Estimates, from a fitted model

compound | ML-estimated mean atomic volume [Å³]
RbInS$_{2}$O$_{6}$, 16.0
CdBi$_{6}$Te$_{8}$I$_{4}$, 35
CaCr$_{4}$FeO$_{8}$, 10.6
H2ClO3, 12.3
Ca4TaPrO8, 14.0
Fe2.41Al0.288Cr0.072O4, 10.2
C4S4Br2Cl3O4, 21
NbSi2C4Cl6O4, 23
Cs3Bi2N3O9F6, 17.5
Li$_{5}$PbC$_{4}$O$_{2}$N, 12.0
LaCrO2.9N0.1 [Pnma, No. 62], 11.7
rhodium hexafluoride, 13.7
BaInLiS$_{3}$, 24
Mo$_{0.9}$Ti$_{0.1}$Se$_{2}$, 20
CeTi$_{2}$N$_{6}$, 10.5
Ca$_{2}$CdP$_{2}$(H$_{2}$O$_{5}$)$_{2}$, 10.5